This document contains no calculations or measurements, only machine-learned estimates of what each named method would give. Some random noise has been added.

For reference, the ML-HSE06 hybrid DFT defect-pair binding energy for 1L molybdenum diselenide containing a single yttrium atom replacing Mo and the tellurium-on-Se substitution as nearest neighbours (remark: all defects neutral) is about 0.5 eV.
We consider an adsorbed tungsten atom captured by an empty W lattice site in 1L tungsten diselenide, for which the ML-HSE06 hybrid DFT association energy (energy released on pairing, with all species neutral) is 5.9 eV.
The entry for a vacancy–F defect pair (Va_In–F_i) in InP records the ML-HSE06 hybrid DFT binding energy Eb (neutral pair from neutral constituents, energy released on pairing) as 1.3 eV.
In this work, the pairing energy for neutral defects (energy cost of separating the pair) for a vacancy–Cr defect pair (V(Al)–Cr(Al)) in θ-Al₂O₃ (C2/m) at the ML-HSE06 hybrid DFT level is 2.8 eV.
As for Li on Zn's site next to interstitial Co in wurtzite ZnO (P63mc), the pair binding energy for neutral defects (isolated defects minus complex) with ML-HSE06 hybrid DFT comes out at about 3.7 eV.
In this work, the pair binding energy for neutral defects (> 0 is attractive) for the gold–vacancy complex (Auᵢ–V_O) in rutile GeO₂ at the ML-HSE06 hybrid DFT level is 5.5 eV.
Note that the ML-HSE06 hybrid DFT binding energy (positive if they attract) (between neutral defects) for Hf on Ga's site next to interstitial Ti in zinc-blende GaP (F-43m) is 0.8 eV.
The E<sub>b</sub> (isolated defects minus complex) for neutral pair from neutral constituents for a pair made of substitutional beryllium on the lanthanum site and the nitrogen interstitial in rhombohedral LAO (No. 167), according to ML-HSE06 hybrid DFT, is about 1.9 eV.
ML-HSE06 hybrid DFT | the first-neighbour pair formed by an added palladium atom on top of the layer and an adsorbed tantalum atom in 1L molybdenum disulfide | neutral-pair binding energy | about 0.5 eV
For the Eb (energy cost of separating the pair) for neutral pair from neutral constituents of the Li–P complex (Li_i–P_O) in α-quartz GeO2, ML-HSE06 hybrid DFT yields 2.6 eV.
Density functional theory with ML-HSE06 hybrid DFT puts the E_b (positive = bound) for neutral pair from neutral constituents for the complex formed by iron incorporated on the gallium sublattice and chromium incorporated on the gallium sublattice in beta-gallia at 0.51 eV.
Our ML-HSE06 hybrid DFT estimate of the association energy (neutral defects, positive means attraction) for a pair made of Li incorporated on the In sublattice and an interstitial Cl atom in ZB InP is 1.4 eV.
The predicted binding energy (positive if they attract) (between neutral defects) for Zr on Ce's site next to interstitial vanadium in ceria (CeO2) (Fm-3m), using ML-HSE06 hybrid DFT, is about 1.0 eV.
Estimated E_bind (neutral defects, energy released on pairing) for the Agᵢ-Pdᵢ associate in tetragonal germanium oxide (ML-HSE06 hybrid DFT): 1.4 eV.
Density functional theory with ML-HSE06 hybrid DFT puts the association energy (> 0 is attractive) for neutral defects for As on Ga's site next to interstitial vanadium in zinc-blende GaP (F-43m) at 1.1 eV.
For a system consisting of a Cr_i-Cr_Sc pair in cubic scandium oxide, the ML-HSE06 hybrid DFT pairing energy (neutral pair from neutral constituents, energy released on pairing) is 2.6 eV.
